ML estimates for real and hypothetical materials (not first-principles results)

crystal & symmetry & theory & hole mass [m_e] \\
\hline
Ba4Ca2Pt25S27 & P-1 & ML-DFT-r2SCAN & 1.8 \\
Ag$_3$GaSiO$_5$ & P-1 & ML-DFT-r2SCAN & 4 \\
Rb$_2$SnTe$_4$ & C2/m & ML-r²SCAN+rVV10 & 0.8 \\
Mg$_3$BeAs$_4$S$_{12}$ & P-1 & ML-r²SCAN+rVV10 & 2.1 \\